A fitted model's guesses (not calculations)

Mg2Ga2O5(110) surface (space group Pbam), from the bulk band edges; ML-DFT-r2SCAN; valence band maximum below the vacuum level 6.4 eV
Rb2CdBr3(100) surface (space group Pnma), from the bulk band edges; ML-r²SCAN+rVV10; valence band maximum below the vacuum level 4.8 eV
TiO2(111) surface (space group Fm-3m), from the bulk band edges; ML-DFT-r2SCAN; valence band maximum below the vacuum level 7.2 eV
Ba2TaMoO6(110) surface (space group Fm-3m), from the bulk band edges; ML-r²SCAN+U; valence band maximum below the vacuum level 4.6 eV